Estimates for ideal, clean interfaces

{"compound": "P-62m Pd2Si(11-21) on Fm-3m Pt(100)", "method": "ML-r²SCAN+rVV10", "interface separation energy [J m⁻²]": 4}
{"compound": "Pnma GeS(100) on P63mc CdSe(10-10)", "method": "ML-r²SCAN+rVV10", "interface separation energy [J m⁻²]": 0.42}